Estimates for ideal, clean interfaces

Crystal & Functional & Remark & W$_{sep}$ [J/m²] \\
\hline
Ru(0001)/NdCd(111) interface & estimated r2SCAN+rVV10 & - & 3.5 \\
Hf$_5$Ge$_3$(10$\bar{1}$0)/PrH$_2$(110) interface & estimated r2SCAN+rVV10 & - & 2.25 \\
Mo$_3$Ge(100)/NiSi(001) interface & estimated r2SCAN+rVV10 & - & 4.26 \\
Pm-3m LaPd3(110) on Fm-3m HoTe(100) & estimated r2SCAN+rVV10 & - & 2.16 \\
InAs(111)A/ThSe$_2$(001) interface & estimated r2SCAN+rVV10 & - & 0.91 \\
NaI(110)/GdScO$_3$(001) interface & estimated r2SCAN+rVV10 & - & 0.51 \\
Pm-3m YbHg(100) on P63mc MoN(10-10) & estimated r2SCAN+rVV10 & - & 2.86 \\
Ag$_3$Sn(100)/Ca$_4$As$_2$O(001) interface & estimated r2SCAN+rVV10 & this method failed a lab check: work of separation & 0.95 \\
Pt(100)/fcc Co(111) interface & estimated r2SCAN+rVV10 & - & 4.7 \\
In(110)/TiAl(101) interface & estimated r2SCAN+rVV10 & - & 2.04 \\
Pt$_2$Si$_3$(0001)/ZrIr$_3$(100) interface & estimated r2SCAN+rVV10 & - & 5.09 \\
P43212 Cu2S(100) on P-4m2 InGaP2(100) [zincblende (110)] & estimated r2SCAN+rVV10 & - & 0.75 \\
Y(0001) on NiSi(011) (MnP structure) & estimated r2SCAN+rVV10 & this method has passed no lab check, and failed one on pairs that react & 3.46 \\
Sc$_2$C(10$\bar{1}$0)/TiGe$_2$(010) interface & estimated r2SCAN+rVV10 & - & 2.63 \\
NiAs(10$\bar{1}$0)/MgSe(100) interface & estimated r2SCAN+rVV10 & this method failed a lab check: work of separation & 0.4 \\
YZn(111)/Sb$_2$Te(0001) interface & estimated r2SCAN+rVV10 & - & 2.61 \\
V$_2$C(110)/Nb$_5$Se$_4$(110) interface & estimated r2SCAN+rVV10 & - & 2.86 \\
SrAg$_5$(0001)/Ti$_2$O$_3$(01$\bar{1}$2) interface & estimated r2SCAN+rVV10 & - & 1.36 \\
IrAs$_3$(110)/TiCoSb(110) interface & estimated r2SCAN+rVV10 & - & 2.79 \\
Pm-3m HfIr3(111) on Pm-3m NbIr3(110) & estimated r2SCAN+rVV10 & - & 5.12 \\
WTe$_2$(001)/LaOS(110) interface & estimated r2SCAN+rVV10 & this method failed a lab check: work of separation & 0.47 \\
Fm-3m HfC(100) on Fd-3m NdPt2(111) & estimated r2SCAN+rVV10 & - & 2.54 \\
Ti$_5$Al$_2$C$_3$(0001)/TaSb$_2$(001) interface & estimated r2SCAN+rVV10 & - & 3.91 \\
YGe(001)/Cu$_2$ZnSnS$_4$(100) interface & estimated r2SCAN+rVV10 & this method failed a lab check: work of separation & 1.54 \\
Ba$_2$TiSi$_2$O$_8$(100)/MnTiO$_3$(0001) interface & estimated r2SCAN+rVV10 & - & 1.15 \\
NbB(001)/Ir$_2$P(110) interface & estimated r2SCAN+rVV10 & - & 4.32 \\
Lu(10$\bar{1}$0)/Ag$_4$SiO$_4$(111) interface & estimated r2SCAN+rVV10 & this method failed a lab check: work of separation & 4.31 \\
P4/mbm Nb3Si2(100) on Pnma TiSi(110) & estimated r2SCAN+rVV10 & - & 3.65 \\
FeF$_2$(101)/BAs(110) interface & estimated r2SCAN+rVV10 & - & 1.37 \\
LaBi(100)/FeCo(110) interface & estimated r2SCAN+rVV10 & - & 2.09 \\
tetragonal MoO$_2$(100)/Nb$_3$Au(110) interface & estimated r2SCAN+rVV10 & - & 3.66 \\
CuAl$_2$(110)/CaGa$_2$As$_2$(10$\bar{1}$4) interface & estimated r2SCAN+rVV10 & this method failed a lab check: work of separation & 1.35 \\